These calculated values have been blurred a little, so none is exact

When diffusion of the Sc_Zr-V_Zr complex in monoclinic ZrO2 (-5 charge state) is calculated with approximate DFT-r2SCAN (remark: The guest and the vacancy have formal charges of one sign, so they may repel, and be kept together only by the definition), the [0 0 1] migration barrier is 2.28 eV.